Machine-learning estimates.

crystal	space group	case	method	remark	result
ordered Sc$_{0.25}$In$_{0.75}$N	P$\bar{4}$3m	temperature: 300	ML-r2SCAN	-	κ$_L$ (avg., isotopically pure, 300 K, r2SCAN-BTE) 67 W/m·K
Mo(110) on a MgGa$_2$O$_4$(001) substrate	-	-	ML-r2SCAN+rVV10 with HSE06 band edges	-	Schottky barrier height for electrons 1.1 eV
Rb2Ba8Tl7Bi7Te7O44	F-43m	-	ML-r2SCAN+U	without LO-TO splitting	highest phonon wavenumber at q = 0 (without LO–TO splitting) 720 cm⁻¹
orthorhombic Ag$_3$Sn(001)/SrZn(111) (Pm$\bar{3}$m)	-	-	ML-r2SCAN+rVV10	this method failed a lab check	work of separation (WoS) 1.7 J/m2
tetragonal TaO$_2$(100)/D03-ordered Fe$_3$Al(100)	-	-	ML-r2SCAN+rVV10	this method failed a lab check	work of separation (WoS) 2.2 J/m2
SnMg on amorphous ZrO2	-	-	ML-r2SCAN	a learned potential made the glass; this method failed a lab check	effective work function (EWF) 3.6 eV
RuP$_4$	P$\bar{1}$	S substitutional on P, growth conditions most conducive to defect formation	ML-r2SCAN with HSE06 band edges	further charges may be stable	formation energy with the Fermi level at midgap 0.6 eV
Ni$_2$PdSi	I4/mcm	-	ML-r2SCAN	-	B$_0$ 215 GPa
I-43d Bi4Si3O12(100) on P63/mmc MoTe2(0001)	-	-	ML-r2SCAN+rVV10 with HSE06 band edges	-	band offset VBM(Bi$_4$Si$_3$O$_{12}$) − VBM(MoTe$_2$) -2.5 eV
Ba5Ag3Al2In	P-6m2	-	ML-r2SCAN	-	plasma frequency 2.1 eV
YNiGe$_3$	Cmmm	(201) surface plane	ML-RPBE	-	ΔE_H (RPBE) 0.0 eV
monoclinic Pt$_3$Si(10$\bar{1}$)/monoclinic YTaO$_4$(001), lattice match 2	-	-	ML-r2SCAN+rVV10	this method failed a lab check	work of separation (WoS) 1.2 J/m2
Fe$_3$OF$_5$	Pm	-	ML-r2SCAN+U	without LO-TO splitting	highest phonon wavenumber at q = 0 (without LO–TO splitting) 661 cm⁻¹
ZnInAsSe	I212121	-	ML-r2SCAN+rVV10	without LO-TO splitting	highest phonon wavenumber at q = 0 (without LO–TO splitting) 235 cm⁻¹
CuAu-I-type MnPt(001)/monoclinic Ga$_2$Se$_3$(010)	-	-	ML-r2SCAN+rVV10	this method failed a lab check	work of separation (WoS) 1.7 J/m2
CoSb$_3$Bi$_8$	P2/m	-	ML-r2SCAN	-	electrical resistivity at 300 K 48 μΩ·cm
Ca$_2$ScSbO$_6$	Fm$\bar{3}$m	neutral Sb vacancy, under antimony-rich conditions	ML-r2SCAN+rVV10	-	formation enthalpy 11.7 eV
Na$_3$Ca$_4$Sc$_3$C$_6$	Pm$\bar{3}$	-	ML-r2SCAN	-	estimated band gap E$_g$ 0.0 eV
CaNbO3	P-1	-	ML-r2SCAN	-	electron band mass 2.5 m_0
GdAtBr$_2$	C2/m	(31$\bar{2}$) surface plane	ML-r2SCAN+rVV10	-	valence band maximum below the vacuum level 6.8 eV
R-3c Zr3O(11-23) on C2/c Y2SiO5(20-1)	-	-	ML-r2SCAN+rVV10 with HSE06 band edges	this method failed a lab check	Schottky barrier height for electrons 1.5 eV
Ti$_3$Pd$_{12}$Zn	P4/mmm	Pd diffusing interstitially, path: the easiest	ML-r2SCAN on a learned potential's paths	-	migration barrier E$_m$ 0.3 eV
Sr$_4$HfTi$_3$O$_{12}$	I4mm	Sr diffusing interstitially, ion charge: 2, path: the easiest	ML-HSE06 on a learned potential's paths	-	migration barrier E$_m$ 0.6 eV
Si$_{20.4}$P$_{6.1}$Zr$_{5.8}$O$_{67.7}$ glass	-	-	ML-r2SCAN+rVV10	a learned potential made the glass	energy of formation ΔE$_f$ -2.9 eV/atom